# A fitted model's guesses for materials that may not exist (not simulated directly)

* TiCrIn$_{2}$F$_{8}$ (C2/c): ML-r2SCAN+U hole mass 4.3 m_e
* Zn$_{3}$AlLi$_{5}$TeS$_{6}$ (Cc): ML-r²SCAN hole mass 1.18 m_e
* NbGaPb$_{2}$O$_{6}$ (R3): ML-r²SCAN hole mass 1.05 m_e
* Mo$_{2}$WO$_{6}$ (P4$_{2}$/mnm): ML-r2SCAN+U hole mass 2.82 m_e